Estimated by a model fitted to DFT

| compound | theory | remark | work of separation [J/m²] |
|---|---|---|---|
| I4/mmm VNi3(101) on Pnma Ir2Si(001) | ML-r²SCAN+rVV10 | - | 5.62 |
| molybdenum phosphide (0001)/NdMg$_2$(100) interface | ML-r²SCAN+rVV10 | - | 3.2 |
| hafnium nitride (100)/ZnPdF$_6$(12$\bar{3}$2) interface | ML-r²SCAN+rVV10 | this method failed a lab check: work of separation | 5.51 |
| F-43m InSb(100) on Pm-3m BaSnO3(100) | ML-r²SCAN+rVV10 | - | 1.09 |
| nickel disilicide (110)/platinum manganese (101) interface | ML-r²SCAN+rVV10 | - | 3.21 |
| rhodium silicide (100)/Ca$_3$SnO(100) interface | ML-r²SCAN+rVV10 | this method failed a lab check: work of separation | 1.54 |
| nickel(II) sulfide (11$\bar{2}$0)/yttrium disilicate (110) interface | ML-r²SCAN+rVV10 | this method failed a lab check: work of separation | 0.7 |
| hafnium silicate (110)/cesium hydride (100) interface | ML-r²SCAN+rVV10 | - | 0.34 |
| CaIn$_2$P$_2$(0001)/La$_4$Ti$_3$O$_{12}$(01$\bar{1}$2) interface | ML-r²SCAN+rVV10 | - | 0.87 |
| C2/m NbTe2(20-1) on R-3m Sb(0001) | ML-r²SCAN+rVV10 | - | 0.34 |
| CuAu(101) on GeO2(110) (rutile structure) | ML-r²SCAN+rVV10 | this method failed a lab check: a work of adhesion's change between two substrates | 0.92 |
| lanthanum tristannide (110)/SrTl(100) interface | ML-r²SCAN+rVV10 | - | 1.48 |
| platinum(100)/ferroelectric orthorhombic zirconia(100) interface | ML-r²SCAN+rVV10 | this method failed a lab check: work of separation | 1.52 |
| NiMnSb(100)/neodymium oxysulfide (0001) interface | ML-r²SCAN+rVV10 | this method failed a lab check: work of separation | 1.51 |
| Nb$_6$C$_5$(11$\bar{1}$)/hexagonal molybdenum ditelluride (0001) interface | ML-r²SCAN+rVV10 | this method failed a lab check: work of separation | 1.28 |
| tungsten carbide (10$\bar{1}$0)/cobalt aluminate (100) interface | ML-r²SCAN+rVV10 | this method failed a lab check: work of separation | 1.7 |